Sr(111)/YOF(0001) interface
functional: ML-r2SCAN+rVV10
remark: this method failed a lab check
ideal work of separation (W_sep): 0.4 J/m^2

single-layer BiOBr/Ti3C2Cl2 interface
functional: ML-r2SCAN+rVV10
work of adhesion W_adh for rigid separation: 0.2 J/m^2